Neural-network predictions for real and hypothetical materials (not first-principles results):

[ML-r²SCAN] Lu2BeO4 (space group C2/m): ε∞ (r2SCAN) = 3.72
[ML-r2SCAN and r2SCAN+rVV10] RaGa2SiS6 (space group P1): high-frequency dielectric constant = 5.08
[ML-r²SCAN] strontium dysprosium tantalum oxide Sr2DyTaO6 (space group I4/m): ε∞ (r2SCAN) = 4.07
[ML-r²SCAN] gallium lanthanum nitride Ga3LaN4 (space group Cm): ε∞ (r2SCAN) = 6.31
[ML-HSE] Sr5(PO4)3Cl (strontium chlorophosphate) (space group P63/m): high-frequency dielectric constant = 2.73
[ML-r²SCAN] Y2Cr3O12 (yttrium chromate(VI)) (space group Cc): high-frequency dielectric constant = 3.47
[ML-r2SCAN0] sodium calcium phosphide NaCaP (space group F-43m): high-frequency dielectric constant = 5.03
[ML-HSEsol] Li2Ti3Pt2RhAl3 (space group I-4m2): high-frequency dielectric constant = 18.7
[ML-HSE] niobium indium iridium oxide NbIn2IrO8 (space group Cmmm): high-frequency dielectric constant = 5.93
[ML-r2SCAN+U and HSE06] zinc nickel fluoride ZnNiF5 (space group C2/m): high-frequency dielectric constant = 2.82
[ML-r²SCAN] ordered Na0.5Li0.5PrTiO4 (space group R3): ε∞ (r2SCAN) = 4.83
[ML-r²SCAN] In4Te3S (space group P3m1): high-frequency dielectric constant = 8.01
[ML-r²SCAN] Zn3Bi3H16C12O13 (space group P-1): high-frequency dielectric constant = 3.08
[ML-r²SCAN] Mg2ZnP2 (space group I-42d): high-frequency dielectric constant = 8.3
[ML-r²SCAN] KTcO4 (potassium pertechnetate) (space group I41/a): high-frequency dielectric constant = 2.78
[ML-r²SCAN] magnesium calcium selenide MgCaSe2 (space group Pmn21): high-frequency dielectric constant = 4.78
[ML-HSE] Lu4Zr3O12 (space group P-1): high-frequency dielectric constant = 4.04
[ML-r²SCAN] Bi2BTe3ClO13 (space group P-1): ε∞ (r2SCAN) = 4.42
[ML-r²SCAN] BaSc2Ge3O10 (space group P21/m): ε∞ (r2SCAN) = 3.46
[ML-r²SCAN] magnesium niobium oxide Mg2Nb2O7 (space group Fd-3m): ε∞ (r2SCAN) = 5.16
[ML-r²SCAN] ZnBeGe2N4 (space group Pc): ε∞ (r2SCAN) = 5.23
[ML-HSE] PdS2O5 (space group P21/m): high-frequency dielectric constant = 3.31
[ML-HSE] ThAs2S6 (space group P42/m): high-frequency dielectric constant = 5.05
[ML-r²SCAN] RbRaYWO6 (space group F-43m): ε∞ (r2SCAN) = 4.44